These calculated values have been blurred a little, so none is exact

At the approximate HSE06 level, Sr replacing a Hf atom next to Sr on the Hf site in polar orthorhombic HfO2 shows a ε(-2/-4) measured down from the conduction band edge of 4.34 eV.